Learned estimates of DFT results (not first-principles results).

Calculations on NiTa2O6 (nickel tantalate) (P42/mnm) (at 300 K) with ML-DFT (r2SCAN) yield a tunnelling percent of conductivity of 9.
Calculations on Zn2Sb2O7 (C2/c) (at 300 K) with ML-DFT (r2SCAN) yield a tunnelling percent of conductivity of 7.
Calculations on Ga2TaAsO8 (Cmmm) (at 300 K) with ML-DFT (r2SCAN) yield a tunnelling percent of conductivity of 4.
Calculations on Pr2Ta2O7Br2 (P-1) (at 300 K) with ML-DFT (r2SCAN) yield a tunnelling percent of conductivity of 6.